Approximate values from a learned model for materials that may not exist

The Mg–Ir antisite pair in MgIr3P2 (space group C2/m) (charge: 0) was studied in ML-r²SCAN, where its energy to exchange two nearby atoms equals 2.28 eV.
Within ML-r²SCAN, the Ge–Zr antisite pair in Zr2GeN (space group Pm) (charge: 0) is found to have an energy to exchange two nearby atoms of 5.61 eV.
The Ti–Ca antisite pair in CaTiO3 (space group R-3) (charge: 0) was studied in ML-r²SCAN, where its energy to exchange two nearby atoms equals 2.10 eV.
The Bi–Te antisite pair in Bi2O2(TeO3) (space group Cm) (charge: 0) was studied in ML-r²SCAN, where its energy to exchange two nearby atoms equals 0.54 eV.
Within ML-r²SCAN, the Ta–Pd antisite pair in Pd5Ta3 (space group Pbam) (charge: 0) is found to have an energy to exchange two nearby atoms of 0.98 eV.
Within ML-r²SCAN, the Mo–Ti antisite pair in Ti8Mo2Ru (space group C2/m) (charge: 0) is found to have an energy to exchange two nearby atoms of -0.17 eV.
Within ML-r²SCAN, the Ag–Zn antisite pair in La2Zn16Ag (space group R3m) (charge: 0) is found to have an energy to exchange two nearby atoms of -0.18 eV.
Within ML-r²SCAN, the Pd–Pt antisite pair in Y2PdPt3Si4 (space group P-4m2) (charge: 0) is found to have an energy to exchange two nearby atoms of -0.07 eV.
The Nb–Ca antisite pair in Nb3Ca (space group P42/n) (charge: 0) was studied in ML-r²SCAN, where its energy to exchange two nearby atoms equals 1.88 eV.
Within ML-r²SCAN, the Ba–Sr antisite pair in BaSr2ScO4F (space group Pm) (charge: 0) is found to have an energy to exchange two nearby atoms of -0.01 eV.
The Ga–La antisite pair in LaGa3O6 (space group P-1) (charge: 0) was studied in ML-r²SCAN, where its energy to exchange two nearby atoms equals 2.97 eV.
Within ML-r²SCAN, the Mo–Sn antisite pair in SnMoSi (space group Pnma) (charge: 0) is found to have an energy to exchange two nearby atoms of 3.50 eV.
Pb and Sn on each other's sites in PbSnSe2 (space group R-3m) (charge: 0) was studied in ML-r²SCAN+rVV10, where its energy to exchange two nearby atoms equals -0.02 eV.
Within ML-r²SCAN, the Pd–Na antisite pair in Pr4PdNa3 (space group P4/mmm) (charge: 0) is found to have an energy to exchange two nearby atoms of 0.56 eV.
Within ML-r²SCAN+rVV10, W and Se on each other's sites in WSe2 (space group R3m) (charge: 0) is found to have an energy to exchange two nearby atoms of 9.60 eV.
Within ML-r²SCAN, the Ga–Si antisite pair in langasite-type Sr3Ga3NbSi2O14 (charge: 0) is found to have an energy to exchange two nearby atoms of 0.98 eV.